Machine-learning estimates, not calculations

With ML-HSE06, we obtain for the Ca-Lu pair (Ca_Sn–Lu_Sn) in tetragonal rutile SnO2 (remark: shallow levels aren't counted) a (+/0) donor level above the valence band of 0.39 eV.
Calculations on interstitial Sn diffusion in ZnTe (charge state +4) with surrogate HSE06 yield a migration barrier of 1.54 eV.
Calculations on the Li-O pair (Li_Ga–O_As) in GaAs with estimated HSE06 yield a complex binding energy (Fermi energy at mid-gap, positive means attraction) of 1.72 eV.
Calculations on the Nb-Ni pair (Nb_Hf–Ni_Hf) in ferroelectric orthorhombic HfO2 with ML-HSE06 (remark: shallow levels aren't counted) yield a (3-/4-) transition level above the valence band of 5.14 eV.
With estimated HSE06, we obtain for the Zr-Fe pair (Zr_Al–Fe_i) in corundum (Al2O3) a complex binding energy (neutral defects, positive means attraction) of 1.01 eV.
With ML-r²SCAN, we obtain for interstitial Fe diffusion in α-quartz SiO2 [P3_221, #154] (charge state 0) a migration barrier of 0.3 eV.
Calculations on Nb on B's site next to interstitial Mn in BN [F-43m] with ML-estimated HSE06 (remark: shallow levels aren't counted) yield a (+/0) donor level below the conduction band of 1.86 eV.
Calculations on Re migration by the interstitial mechanism in TiO2 [I41/amd] (anatase, charge +4) with ML-estimated r²SCAN yield a migration barrier of 1.87 eV.
With ML-estimated HSE06, we obtain for the Hf-Mn pair (Hf_La–Mn_La) in hexagonal La2O3 [P-3m1, #164] (remark: shallow levels aren't counted) a (+/0) donor level below the conduction band of 2.85 eV.
With ML-predicted HSE06, we obtain for the complex formed by Al at the Mo position and vanadium in an interstitial position in molybdenite (MoS2) [P6_3/mmc, #194] (remark: shallow levels aren't counted) a (0/-) acceptor level above the valence band of 0.62 eV.
With surrogate HSE06, we obtain for the Be-Mn pair (Be_Hf–Mn_Zr) in HfZrO4 [Pc, #7] (an ordered alloy) (remark: shallow levels aren't counted) a (2-/3-) triple acceptor level below the conduction band of 3.26 eV.
With surrogate HSE06, we obtain for Hf on Zr's site next to Mn on Zr's site in monoclinic ZrO2 [P21/c] a complex binding energy ((Hf_Zr–Mn_Zr)⁺ formed from Hf_Zr⁰ + Mn_Zr⁺, positive means attraction) of 0.01 eV.
With ML-estimated r²SCAN, we obtain for V_Ni-mediated Te_Ni diffusion in Ni a migration barrier of 1.39 eV.
With surrogate HSE06, we obtain for the La-S pair (La_Si–S_N) in β-Si3N4 a complex binding energy (neutral defects, positive means attraction) of 4.51 eV.
With ML-predicted HSE06, we obtain for the vacancy-Mn pair (V_S–Mn_i) in tungstenite (WS2) [P6_3/mmc, #194] (remark: shallow levels aren't counted) a (+/0) donor level below the conduction band of 0.51 eV.
Calculations on the Be-Zr pair (Be_Si–Zr_Si) in HfSiO4 [I4_1/amd, #141] with ML-predicted HSE06 (remark: shallow levels aren't counted) yield a (-/2-) double acceptor level above the valence band of 1.77 eV.